# Machine-learning estimates for real and hypothetical materials (not calculations)

* Nb9Al3AgAs3Ru16 (space group P4/mmm): ML-DFT (r2SCAN) plasma frequency 2.9 eV
* Ag14AsMn (space group P4/mmm, #123): ML-DFT (r2SCAN) plasma frequency 5.0 eV
* GeLa3NaTe3 (space group Pm-3m, #221): ML-r2SCAN+rVV10 plasma frequency 1.0 eV
* NbPt2Ta (space group P4/mmm, #123): ML-DFT (r2SCAN) plasma frequency 6.5 eV
* Ca2GaSr3 (space group Immm, #71): ML-DFT (r2SCAN) plasma frequency 2.3 eV
* MgMn4N2Si (space group P-6m2, #187): ML-DFT (r2SCAN) plasma frequency 2.2 eV
* MgRhSr6 (space group P-31c, #163): ML-DFT (r2SCAN) plasma frequency 1.8 eV
* Al3BaGe8Pd8 (space group P3m1, #156): ML-DFT (r2SCAN) plasma frequency 4.0 eV
* NZn8 (space group I4/mmm, #139): ML-DFT (r2SCAN) plasma frequency 5.5 eV
* AlAsNi (space group I41md, #109): ML-DFT (r2SCAN) plasma frequency 2.5 eV
* Ge2PdPt2Sr (space group P-3m1, #164): ML-DFT (r2SCAN) plasma frequency 5.8 eV
* Y2Ni3CuP4 (space group P-3m1): ML-DFT (r2SCAN) plasma frequency 3.8 eV
* Ba2GeIn2 (space group C2/m, #12): ML-DFT (r2SCAN) plasma frequency 2.1 eV
* Sc4Ru2GaSn (space group Pmmm): ML-DFT (r2SCAN) plasma frequency 3.9 eV
* BaCa10In12Sr (space group Immm, #71): ML-DFT (r2SCAN) plasma frequency 4.1 eV
* B4SnTi (space group Immm, #71): ML-DFT (r2SCAN) plasma frequency 4.8 eV
* CuPdTe (space group P4/nmm, #129): ML-DFT (r2SCAN) plasma frequency 5.2 eV
* Al2NiSe (space group P4/mmm, #123): ML-DFT (r2SCAN) plasma frequency 4.3 eV
* Cu2GaPt8 (space group C2/m, #12): ML-DFT (r2SCAN) plasma frequency 3.2 eV
* As2BaHf (space group P63/mmc, #194): ML-r2SCAN+rVV10 plasma frequency 1.9 eV
* LaMnBi2 (space group P4/nmm): ML-DFT (r2SCAN) plasma frequency 3.3 eV
* Cr2O2V (space group Cmcm, #63): ML-DFT (r2SCAN) plasma frequency 2.5 eV
* PtZn8 (space group I4/mmm): ML-DFT (r2SCAN) plasma frequency 7.9 eV
* BaGa8Mg10Pd3 (space group P4/mmm, #123): ML-DFT (r2SCAN) plasma frequency 5.2 eV